{"compound": "hexagonal SrNb4O11", "space_group": "P6_322", "method": "ML-r2SCAN meta-GGA", "static εr": 118}
{"compound": "monoclinic Zr2Se3", "space_group": "C2/m", "method": "ML-r2SCAN meta-GGA", "shear elastic modulus [GPa]": 43.3}
{"compound": "Pt2Ga3–InAs(100) interface", "method": "ML-r2SCAN meta-GGA", "interface energy per unit area [J m⁻²]": 0.77}
{"compound": "Ag3Al2(PO4)3", "space_group": "P6322", "method": "ML-r2SCAN meta-GGA", "predicted bandgap energy [eV]": 2.61}
{"compound": "orthorhombic CdSiP2(010)", "space_group": "Pna2_1", "method": "ML-r2SCAN+rVV10", "ionization energy [eV]": 5.72}
{"compound": "tetragonal Ni7AlGe2", "space_group": "I4/mmm", "method": "ML-r2SCAN meta-GGA", "predicted bandgap energy [eV]": 0.00}
{"compound": "tetragonal Cu2WO5", "space_group": "P4mm", "method": "ML-r2SCAN meta-GGA", "static εr": 7.1}
{"compound": "tetragonal ZrRuRh2", "space_group": "P4/mmm", "method": "ML-DFT (PBEsol)", "bulk modulus K [GPa]": 246}
{"compound": "monoclinic ordered CuAlSe1.5S0.5", "space_group": "C2", "system": "Mg on the Cu site (Mg_Cu)", "method": "ML-DD-RSH-CAM", "remark": "further charges may be stable", "ε(0/1+) − Ev [eV]": 2.98}
{"compound": "non-crystalline Hf0.85Al0.15O1.003N0.615", "method": "ML-r2SCAN with HSE06's shift", "remark": "a learned potential made the glass; this method failed a lab check", "predicted Tauc gap [eV]": 3.55}
{"compound": "orthorhombic Nb3RuB7", "space_group": "Cmcm", "method": "ML-r2SCAN meta-GGA", "formation energy from the elements [eV per atom]": -0.64}
{"compound": "crystalline Hf3AlN4/amorphous Al2O3 gate stack", "method": "ML-r2SCAN meta-GGA", "remark": "a learned potential made the glass", "work of separation W_sep without relaxation [J m⁻²]": 1.60}